Estimates from a network trained on simulations for real and hypothetical materials (not first-principles results)

Within ML-r2SCAN meta-GGA, W₃Ga on top of a-Al₂O₃ (remark: a learned potential made the glass) is found to have an unrelaxed work of separation of 1.19 J m⁻². Within ML-r2SCAN meta-GGA, Ba3 La1 Nb2 O12 Ti2 (No. 229) is found to have a ΔH_f of -3.31 eV per atom. Neutral Vac_Zr in Al1 Zn1 Zr2 (No. 139) (Zr-rich) was studied in ML-r2SCAN meta-GGA, where its energy of formation equals 2.22 eV. InAl7N8 (Cm) was studied in ML-r2SCAN meta-GGA, where its average linear thermal expansion coefficient at 300 K equals 3.2 ppm/K. As2 C1 V2 (No. 140) was studied in ML-r2SCAN meta-GGA (remark: without LO-TO splitting), where its highest Γ-point phonon frequency equals 821 cm^-1. Within ML-r2SCAN meta-GGA, As1 Cu1 O6 Pd1 (No. 163) is found to have an average linear thermal expansion coefficient at 300 K of 8.1 ppm/K. Within ML-r2SCAN meta-GGA, Fe6GeRhO (P-31m) is found to have a shear modulus μ of 54 GPa. amorphous Ge59Nb29Si12 oxide was studied in ML-r²SCAN+rVV10 (remark: a learned potential made the glass), where its energy of formation equals -2.21 eV per atom.